{"compound": "Mg₂Mo₂Au", "space_group": "P4/mbm, no. 127", "method": "ML-r2SCAN meta-GGA", "ħω_p [eV]": 3.87}
{"compound": "In3Co2CuNi2", "space_group": "P-4m2", "method": "ML-r2SCAN meta-GGA", "ħω_p [eV]": 4.38}
{"compound": "Hf₈Zr₈ZnGaAu₆", "space_group": "P3m1, no. 156", "method": "ML-r2SCAN meta-GGA", "ħω_p [eV]": 2.17}
{"compound": "Y₂Rh₃Zn", "space_group": "R3̄m, no. 166", "method": "ML-r2SCAN meta-GGA", "ħω_p [eV]": 4.12}
{"compound": "Sc₄Ru₇Ge₆", "space_group": "Im3̄m, no. 229", "method": "ML-r2SCAN meta-GGA", "ħω_p [eV]": 2.27}
{"compound": "La₆PTe₃S₂", "space_group": "C2/m, no. 12", "method": "ML-r2SCAN+rVV10", "ħω_p [eV]": 2.73}
{"compound": "Zn8Au", "space_group": "I4/mmm", "method": "ML-r2SCAN meta-GGA", "ħω_p [eV]": 9.17}
{"compound": "CaPtAuAl₅", "space_group": "Imm2, no. 44", "method": "ML-r2SCAN meta-GGA", "ħω_p [eV]": 5.13}